Machine-learning estimates, not calculations

| Crystal | Theory | Remark | Work of separation W_sep [J/m2] |
|---|---|---|---|
| Fm-3m NiSi2(110) on Im-3 CoSb3(110) | surrogate r2SCAN+rVV10 | this method failed a lab check: work of separation | 1.65 |
| Ga(010)/OsB2(110) | surrogate r2SCAN+rVV10 | this method has passed no lab check, and failed one on pairs that react | 2.52 |
| In(101) (I4/mmm)/ZrAl3(001) (I4/mmm) interface | surrogate r2SCAN+rVV10 | - | 1.73 |
| LiH(100) (Fm-3m)/ZnSe(100) (F-43m) interface | surrogate r2SCAN+rVV10 | - | 0.61 |
| C2/m Ga2O3(100) on Cmc21 Al4CO4(010) | surrogate r2SCAN+rVV10 | - | 0.89 |
| PdCoO2(0001) (R-3m)/CaMg2As2(0001) (P-3m1) interface | surrogate r2SCAN+rVV10 | this method failed a lab check: work of separation | 2.64 |
| BaNbO3(110) (Pm-3m)/Mg(0001) (P63/mmc) interface | surrogate r2SCAN+rVV10 | - | 0.94 |
| Pnma TiSi(210) on P-62m Pt2Ge(10-10) | surrogate r2SCAN+rVV10 | - | 3.27 |
| Cr3C(011) (Pnma)/Rh(110) (Fm-3m) interface | surrogate r2SCAN+rVV10 | - | 5.45 |
| Ni(111)/RuB2(110) | surrogate r2SCAN+rVV10 | this method has passed no lab check, and failed one on pairs that react | 4.35 |
| AuSn4(110) (Ccce)/La(0001) (P63/mmc) interface | surrogate r2SCAN+rVV10 | - | 2.68 |
| Cu2MgSiS4(010) (Pmn21)/Li2CeP2(0001) (P-3m1) interface | surrogate r2SCAN+rVV10 | - | 0.45 |
| TiGe2(010) (Fddd)/Mo2N(001) (I41/amd) interface | surrogate r2SCAN+rVV10 | - | 3.06 |
| P63/mmc ZrNi3(10-11) on Pnma Co2Si(100) | surrogate r2SCAN+rVV10 | - | 4.76 |
| Sn(101) (I41/amd)/Al(110) (Fm-3m) interface | surrogate r2SCAN+rVV10 | - | 1.25 |
| NbSe2(0001) (P63/mmc)/NdB6(111) (Pm-3m) interface | surrogate r2SCAN+rVV10 | - | 0.86 |